Neural-network predictions for known or invented materials (not calculations):

Co (0001)/CaWO₄ (001) (scheelite structure) stack by ML-r2SCAN+rVV10 with HSE06 band edges => n-type SBH 1.36 eV
Sb (0001)/BeAl₂O₄ (100) (olivine structure) stack by ML-r2SCAN+rVV10 with HSE06 band edges => n-type SBH 5.38 eV
Sn (100)/La₂SiO₅ (−101) (X1 oxyorthosilicate structure) stack by ML-r2SCAN+rVV10 with HSE06 band edges => n-type SBH 2.78 eV
Ir (001)/BaO-terminated BaSnO₃ (001) (cubic perovskite structure) stack by ML-r2SCAN+rVV10 with HSE06 band edges => n-type SBH -0.04 eV